| compound | symmetry | system | functional | ionization potential [eV] |
|---|---|---|---|---|
| monoclinic Cr5NaSe8(110) surface | C2/m, No. 12 | - | ML-r2SCAN meta-GGA | 5.0 |
| La3Bi5O12 | I-43m | (110) surface | ML-r2SCAN meta-GGA | 5.0 |
| tetragonal Mn4ZnO5(210) surface | I-4, No. 82 | - | ML-r2SCAN meta-GGA | 4.2 |
| monoclinic Ag2LiSbO4(11-1) surface | C2/c, No. 15 | - | ML-r2SCAN meta-GGA | 5.5 |
| RaS | P2/c | (001) surface | ML-r²SCAN+rVV10 | 4.2 |
| Be4N2S | I41/amd | (001) surface | ML-r²SCAN+rVV10 | 5.6 |
| monoclinic WO5Se(10-2) surface | P2_1/m, No. 11 | - | ML-r2SCAN meta-GGA | 8.2 |
| orthorhombic Ta3BiO9(110) surface | Pnma, No. 62 | - | ML-r²SCAN+rVV10 | 6.7 |